Estimates for ideal, clean interfaces

Calculations on CsCl-type TmTl (110)/bcc Na (110) with surrogate r²SCAN+rVV10 yield a work of separation of 0.98 J/m².
With surrogate r²SCAN+rVV10, we obtain for cubic ScNiBi (110)/cuprite Cu₂O (110) a work of separation of 2.27 J/m².
Calculations on hexagonal Mo₂GaC (101̄2)/TiO₂ (100) (P4₂/mnm) with surrogate r²SCAN+rVV10 (remark: this method failed a lab check: work of separation) yield a work of separation of 1.5 J/m².
With surrogate r²SCAN+rVV10, we obtain for tetragonal TiGa₃ (112)/hexagonal Pd₂Ge (101̄0) a work of separation of 2.74 J/m².
Calculations on cubic Co₂MnSi (111)/rhombohedral NiS (022̄1) with surrogate r²SCAN+rVV10 yield a work of separation of 3.3 J/m².
With surrogate r²SCAN+rVV10, we obtain for Cmcm FeAl6(100) on P-4m2 CdZnTe2(100) [zincblende (110)] (remark: this method failed a lab check: work of separation) a work of separation of 0.91 J/m².
With surrogate r²SCAN+rVV10, we obtain for Cmcm Y3Ge4(001) on P-6m2 WN(10-10) a work of separation of 1.84 J/m².
Calculations on rhombohedral BaSnF₆ (112̄0)/α-Cr₂O₃ (0001) with surrogate r²SCAN+rVV10 yield a work of separation of 0.49 J/m².
With surrogate r²SCAN+rVV10, we obtain for MAX-phase Zr₂InN (0001)/orthorhombic LaRh (111) a work of separation of 3.02 J/m².
With surrogate r²SCAN+rVV10, we obtain for hexagonal Tm (101̄0)/hexagonal Nb₂AlC (0001) a work of separation of 3.48 J/m².
Calculations on C15 NdPt₂ (100)/fcc Al (100) with surrogate r²SCAN+rVV10 yield a work of separation of 3.57 J/m².
With surrogate r²SCAN+rVV10, we obtain for rock-salt GdSb (100)/hexagonal Ru₂B₃ (101̄2) a work of separation of 2.79 J/m².